Task: estimate the ML-r²SCAN+rVV10 with HSE06 band edges result for the Co(101̄0)/monolayer α-In₂Se₃ (tetrahedral In down) junction (remark: this method failed a lab check).
Answer: n-type Schottky barrier 0.2 eV

Q: What does an ML model of a learned potential give for amorphous magnesium silicon scandium aluminum oxide (Si/(Mg+Si+Sc+Al) = 0.27, Sc/(Mg+Si+Sc+Al) = 0.25, Al/(Mg+Si+Sc+Al) = 0.2)?
A: The density is 3.0 g/cm^3.

Q: What does ML-r²SCAN with HSE06's shift give for amorphous tantalum hafnium zirconium oxide (Hf/(Ta+Hf+Zr) = 0.31, Zr/(Ta+Hf+Zr) = 0.26) (remark: a learned potential made the glass; this method failed a lab check)?
A: The estimated Tauc gap is 4.8 eV.

Q: What does ML-DFT-r2SCAN give for Eu3Te2S2 in P4mm?
A: The estimated electronic band gap is 0.0 eV.

Task: estimate the ML-r²SCAN+rVV10 with HSE06 band edges result for the Pd(100)/monolayer GeSe junction (remark: this method failed a lab check).
Answer: n-type Schottky barrier 0.8 eV

Q: What does ML-r²SCAN+rVV10 give for C₁₃H₁₃O₅PW in P2₁/m, no. 11?
A: The conduction-band effective mass is 5 m_0.

Q: What does ML-DFT-r2SCAN give for HgCa₂CuO₄ in Pc, no. 7?
A: The estimated electronic band gap is 0.9 eV.

Task: estimate the ML-DFT-r2SCAN result for Sr₂SbPRuRh in R3̄m, no. 166.
Answer: electron-phonon resistivity at 300 K 42 micro-ohm cm

Q: What does ML-DFT-r2SCAN give for As dissolved in Cu at 800 K?
A: The intergranular segregation free energy is -0.6 eV.

Task: estimate the ML-DFT-r2SCAN result for the B–Sn exchange defect in Ba₃Sn₂B₆O₁₆ in C2/c, no. 15 (charge: 0).
Answer: E_f (close antisite pair) 2.5 eV

Task: estimate the ML-rev-vdW-DF2 result for La₃Sc₃BeC₂N₃ in P4mm, no. 99.
Answer: ΔEf -1.0 eV/atom

Q: What does ML-r²SCAN+rVV10 give for a (101̄1) slab of Zn₃Fe₄Rh₉ in R3m, no. 160?
A: The surface energy σ is 2.5 J/m2.